Machine-learning estimates, not calculations

ML-predicted r²SCAN+rVV10 predicts that Fm-3m Au(100) on Fm-3m Co2FeAl(111) has an ideal work of separation (W$_{sep}$) of 3.26 J/m^2. ML-predicted r²SCAN+rVV10 predicts that the KCl (001)–Pb (001) interface (remark: this method failed a lab check: a work of adhesion's change between two substrates) has a separation work of 0.23 J/m^2. ML-predicted r²SCAN+rVV10 predicts that P42/mnm Ti2N(110) on Fm-3m Ca(111) has an ideal work of separation (W$_{sep}$) of 1.83 J/m^2. ML-predicted r²SCAN+rVV10 gives Fm-3m Rh(111) on P-31m CdAs2O6(10-12) (remark: this method failed a lab check: work of separation) an ideal work of separation (W$_{sep}$) of 1.59 J/m^2. ML-predicted r²SCAN+rVV10 gives LuIr$_2$ (110) on PrMg$_2$ (110) an ideal work of separation (W$_{sep}$) of 3.7 J/m^2. ML-predicted r²SCAN+rVV10 gives Fm-3m Ir(110) on Fm-3m TbAs(100) an ideal work of separation (W$_{sep}$) of 3.21 J/m^2. ML-predicted r²SCAN+rVV10 gives R-3m NaInS2(10-14) on R-3c PrAlO3(01-12) an ideal work of separation (W$_{sep}$) of 0.93 J/m^2. ML-predicted r²SCAN+rVV10 predicts that Sb$_2$Te (0001) on YbSi$_2$ (10$\bar{1}$1) has an ideal work of separation (W$_{sep}$) of 0.68 J/m^2. ML-predicted r²SCAN+rVV10 predicts that CrB (010) on SnF$_3$ (100) (remark: this method failed a lab check: work of separation) has an ideal work of separation (W$_{sep}$) of 1.82 J/m^2. ML-predicted r²SCAN+rVV10 gives AgTaF$_6$ (001) on CsPbF$_3$ (100) an ideal work of separation (W$_{sep}$) of 0.68 J/m^2. ML-predicted r²SCAN+rVV10 predicts that Au(001) on V2O5(001) (shcherbinaite structure) (remark: this method failed a lab check: a work of adhesion's change between two substrates) has a separation work of 0.59 J/m^2. ML-predicted r²SCAN+rVV10 gives AgYTe$_2$ (001) on Cs$_2$PbCl$_6$ (100) an ideal work of separation (W$_{sep}$) of 0.41 J/m^2.